Machine-learning estimates, not calculations

According to ML-estimated HSE, an I-on-O substitution next to a Mg-on-Hf substitution in m-hafnium(IV) oxide (remark: shallow levels aren't counted) has a trap level E$_t$ − E$_v$ (3+/+) of 1.28 eV.